Q: What does ML-r2SCAN with HSE06's shift give for amorphous 21.1Ta2O5-42.1HfO2-26.3ZrO2-10.5La2O3 (mol%) (remark: a learned potential made the glass; this method failed a lab check)?
A: The estimated Tauc optical gap is 4.98 eV.

Task: estimate the ML-r²SCAN result for tetragonal In4Cu6Si3GePt2 [No. 123].
Answer: estimated energy gap 0.00 eV

Q: What does ML-r2SCAN+rVV10 give for a neutral Cd vacancy in triclinic Rb2BaCd4Si2O10 [No. 2] (at the Cd-rich extreme)?
A: The formation energy is 4.60 eV.

Q: What does ML-r2SCAN+rVV10 give for amorphous Ni67Ti33 oxynitride with 50% N (remark: a learned potential made the glass)?
A: The density ρ is 5.19 g cm⁻³.

Q: What does an ML model of a dielectric-dependent hybrid + spin-orbit coupling give for the CaSnO3/Na0.5Ag0.5NbO3 heterojunction, coherently strained to (001)-oriented NdGaO3 (remark: this method failed a lab check)?
A: The conduction band offset (Na0.5Ag0.5NbO3 relative to CaSnO3) is -1.36 eV.

Q: What does ML-r²SCAN give for monoclinic Zn2Si2As3P [No. 5]?
A: The isotopically pure average lattice thermal conductivity at 300 K (r2SCAN, BTE) is 21.6 W m⁻¹ K⁻¹.

Q: What does ML-HSE give for a-As31Ga20S49 (remark: a learned potential made the glass)?
A: The estimated bandgap without tail states is 2.25 eV.

Task: estimate the ML-r²SCAN result for a (0001) slab of rhombohedral Cu3Al2 [No. 166].
Answer: surface formation energy 1.31 J/m^2

Task: estimate the ML-r2SCAN and r2SCAN+rVV10 result for SrGaAlSe4 [P4/nbm].
Answer: ε_∞ 5.44

Task: estimate the ML-r²SCAN result for tetragonal KMgPS4 [No. 140].
Answer: effective mass of holes 1.87 m₀

Task: estimate the ML-r²SCAN result for largely disordered HfY deposited on a-HfO2, with 7 O/nm² at the interface (remark: a learned potential made the glass).
Answer: rigid work of separation 3.58 J/m^2

Q: What does ML-r²SCAN give for ThV5 [F-43m]?
A: The estimated energy gap is 0.00 eV.

Q: What does ML-r2SCAN+rVV10 on a learned potential's paths give for Cs vacancy migration in orthorhombic CsYHgTe3 [No. 63] (ion charge: 2, path: the easiest)?
A: The barrier height for migration is 1.01 eV.

Q: What does ML-r2SCAN and HSE06 give for monoclinic CuPt2RhO6 [No. 12]?
A: The static dielectric constant is 9.7.

Q: What does ML-HSE give for Er3Al5O12 [Ia-3d]?
A: The ε_∞ is 3.31.

Q: What does ML-r²SCAN give for amorphous 53SiO2-38SrO-9MgO (mol%) (remark: a learned potential made the glass)?
A: The formation energy per atom (ΔE_f) is -3.11 eV/atom.